# Machine-learning estimates for materials that may not exist (not calculations)

ML-r2SCAN+rVV10 with HSE06 band edges run on sodium telluride (110) (Fm-3m)/NiSi3P4 (100) (I-42m) interface finished: valence offset (film less substrate) = -1.21 eV
ML-r2SCAN+rVV10 with HSE06 band edges run on R-3 NaBiO3(0001) on P63/mmc MoTe2(0001) finished: valence offset (film less substrate) = -2.08 eV
ML-r2SCAN+rVV10 with HSE06 band edges run on I-42d ZnCN2(110) on C2/m Ga2O3(100), fit 2 finished: valence offset (film less substrate) = 0.96 eV
ML-r2SCAN+rVV10 with HSE06 band edges run on strontium stannate (010) (Pnma)/LaOS (201) (Cmce) interface finished: valence offset (film less substrate) = -2.74 eV
ML-r2SCAN+rVV10 with HSE06 band edges run on silicon nitride (10-10) (P63/m)/tellurium (10-10) (P3121) interface, lattice match 2 finished: valence offset (film less substrate) = -1.94 eV
ML-r2SCAN+rVV10 with HSE06 band edges run on Pm-3m BaZrO3(100) on Cmcm InBr(110) finished: valence offset (film less substrate) = -2.54 eV
ML-r2SCAN+rVV10 with HSE06 band edges run on ceria (110) (Fm-3m)/yttrium dititanate (100) (Fd-3m) interface finished: valence offset (film less substrate) = 0.04 eV
ML-r2SCAN+rVV10 with HSE06 band edges run on P4/nmm WO3(001) on R-3m CdCN2(01-12) finished: valence offset (film less substrate) = -1.93 eV
ML-r2SCAN+rVV10 with HSE06 band edges run on LaOS (110) (Cmce)/CdZnTe2 (100) (P-4m2) [zincblende (110)] interface, lattice match 2 finished: valence offset (film less substrate) = 0.26 eV
ML-r2SCAN+rVV10 with HSE06 band edges run on lithium orthoniobate (110) (I-43m)/potassium zinc fluoride (100) (Pm-3m) interface, lattice match 3 finished: valence offset (film less substrate) = 0.87 eV
ML-r2SCAN+rVV10 with HSE06 band edges run on zinc telluride (110) (F-43m)/beryllium silicon nitride (010) (Pna21) interface finished: valence offset (film less substrate) = 2.12 eV
ML-r2SCAN+rVV10 with HSE06 band edges run on Na3AgO2 (110) (Ibam)/RbTbS2 (10-14) (R-3m) interface (remark: 4f levels left out) finished: valence offset (film less substrate) = 0.40 eV
ML-r2SCAN+rVV10 with HSE06 band edges run on strontium dialuminate (001) (C2/c)/vanadium pentoxide (001) (P21/m) interface finished: valence offset (film less substrate) = 1.44 eV
ML-r2SCAN+rVV10 with HSE06 band edges run on copper(I) iodide (100) (F-43m)/silica (01-11) (P3221) interface finished: valence offset (film less substrate) = 3.94 eV
ML-r2SCAN+rVV10 with HSE06 band edges run on R-3m Ba2NF(0001) on P63mc InN(11-20) finished: valence offset (film less substrate) = 0.89 eV
ML-r2SCAN+rVV10 with HSE06 band edges run on samarium oxysulfide (0001) (P-3m1)/tantalum borate (110) (I41/amd) interface (remark: 4f levels left out) finished: valence offset (film less substrate) = 2.03 eV
ML-r2SCAN+rVV10 with HSE06 band edges run on silicon carbide (110) (F-43m)/magnesium germanium phosphide (001) (I-42d) interface finished: valence offset (film less substrate) = -0.73 eV
ML-r2SCAN+rVV10 with HSE06 band edges run on AgYTe2 (100) (P-421m)/Al6Ge5 (10-11) (R-3c) interface finished: valence offset (film less substrate) = -0.40 eV
ML-r2SCAN+rVV10 with HSE06 band edges run on calcium fluoride (110) (Fm-3m)/cadmium diphosphide (100) (Pna21) interface finished: valence offset (film less substrate) = -5.03 eV
ML-r2SCAN+rVV10 with HSE06 band edges run on SnF3 (111) (Fm-3m)/potassium peroxide (111) (Cmce) interface finished: valence offset (film less substrate) = -1.78 eV
ML-r2SCAN+rVV10 with HSE06 band edges run on Sr3GaN3 (0001) (P63/m)/barium nickelate (11-20) (P63/mmc) interface finished: valence offset (film less substrate) = 2.08 eV
ML-r2SCAN+rVV10 with HSE06 band edges run on lanthanum scandate (100) (Pnma)/NbRuSb (110) (F-43m) interface finished: valence offset (film less substrate) = -3.42 eV
ML-r2SCAN+rVV10 with HSE06 band edges run on Fm-3m Li2Te(111) on Pnma LaAsTe(001) finished: valence offset (film less substrate) = -1.08 eV
ML-r2SCAN+rVV10 with HSE06 band edges run on I41/a CaWO4(112) on R-3c AlF3(01-12) finished: valence offset (film less substrate) = 2.72 eV
ML-r2SCAN+rVV10 with HSE06 band edges run on LSO (20-1) (C2/c)/zinc sulfide (110) (F-43m) interface finished: valence offset (film less substrate) = -1.68 eV
ML-r2SCAN+rVV10 with HSE06 band edges run on beryllium sulfide (110) (F-43m)/silicon disulfide (100) (Ibam) interface finished: valence offset (film less substrate) = -0.09 eV
ML-r2SCAN+rVV10 with HSE06 band edges run on F-43m ZnS(110) on Pmc21 ScAlN2(010) [wurtzite (10-10)], fit 2 finished: valence offset (film less substrate) = 0.20 eV
ML-r2SCAN+rVV10 with HSE06 band edges run on carbon (111) (Fd-3m)/indium monoselenide (0001) (P63/mmc) interface finished: valence offset (film less substrate) = -1.12 eV
ML-r2SCAN+rVV10 with HSE06 band edges run on silicon (110) (Fd-3m)/Rb2PtS2 (013) (Immm) interface finished: valence offset (film less substrate) = 0.92 eV
ML-r2SCAN+rVV10 with HSE06 band edges run on barium metasilicate (001) (P212121)/potassium antimonide (0001) (P63/mmc) interface finished: valence offset (film less substrate) = -3.77 eV
ML-r2SCAN+rVV10 with HSE06 band edges run on R-3m LiCoO2(0001) on R-3m GeSb2Te4(0001) finished: valence offset (film less substrate) = -1.21 eV
ML-r2SCAN+rVV10 with HSE06 band edges run on tungsten trioxide (001) (P4/nmm)/germanium telluride (111) (Fm-3m) interface finished: valence offset (film less substrate) = -2.62 eV